According to ML-r2SCAN, AuCu2F6 (P-1) has a states at the Fermi level of 0.22 per eV per atom.
At the ML-r2SCAN level, Hf3Mn2Ru (Cmmm) shows a states at the Fermi level of 0.56 per eV per atom.
According to ML-r2SCAN, AuPdSb4 (P2_1/c) has a states at the Fermi level of 0.47 per eV per atom.
According to ML-r2SCAN, AgNi2Ga2AlNbY (P2/m) has a states at the Fermi level of 0.47 per eV per atom.